The following values are all machine-learning estimates of the named functional's results, rather than calculations or measurements. Some random noise has been added.

Checked the estimated HSE06 defect-defect binding energy for the Zn_i defect with a substitutional Pt atom as its nearest neighbour in diamond (remark: all defects neutral) and got about 3.1 eV.
With exchange and correlation described by estimated HSE06, the complex binding energy (sum of the two neutral formation energies minus that of the neutral pair) for a single H atom replacing As and the Se_As substitutional defect on neighbouring sites in zinc-blende AlAs is about 1.1 eV.
Within estimated r2SCAN, the segregation energy (dopant energy at the best interface site minus that inside the semiconductor) for an interstitial Mo atom at the buried interface of amorphous TaYO4-covered Si(001) (remark: an idealized interface; a learned potential made the glass) comes to about -0.18 eV.
For the binding energy (neutral pair relative to its separate neutral parts, positive if bound) of the Ni_i defect adjacent to a single Zr atom replacing Si in Si (Fd-3m), estimated HSE06 yields about 2.5 eV.
Q: What is the estimated HSE06 binding energy (energy released when two neutral defects form a neutral pair) for one Zr atom in an interstitial position paired with the P-on-Se substitution at nearest-neighbour distance in bulk 2H-WSe2? A: 2.1 eV.
We consider Pt substituting for La in the first coordination shell of the Nb-on-La substitution in rhombohedral LaAlO3 (remark: all defects neutral), for which the estimated HSE06 binding energy is 1.6 eV.
For α-MoB-type WB(112) coated with Au(001), with C at a dose of 1.3e15 cm^-2 at the boundary (remark: this method has passed no lab check, and failed one on pairs that react), the estimated r2SCAN+rVV10 work of adhesion (energy per area to part the interface into relaxed surfaces, leaving the impurity where the energy is lower) is about 1.4 J/m2.
The table lists the estimated HSE06 neutral binding energy (referenced to the two isolated neutral defects, positive if pairing is favoured) for tetragonal SrTiO3 containing Zr at an interstitial site and a single Ta interstitial as nearest neighbours as about 0.0 eV.
